ThZn11Co4N3 (P4/mnc) was studied in ML-r2SCAN meta-GGA, where its V/N equals 12.9 Å3/atom.